Estimated by a model fitted to DFT

## Re(0001) on BeAl2O4(101) (olivine structure)
estimated r2SCAN+rVV10 results
remark: this method failed a lab check: a work of adhesion's change between two substrates
work of separation: 1.68 J/m²

## SrMg (111)/Ba3As2O8 (0001) interface
estimated r2SCAN+rVV10 results
remark: this method failed a lab check: work of separation
work of separation: 1.03 J/m²